1. TaRu₃Mg₂Ba₆O₁₈ (P-1): ML-r2SCAN enthalpy of formation -2.6 eV/atom
2. GaPd₃Li₄ (R3m): ML-r2SCAN enthalpy of formation -0.5 eV/atom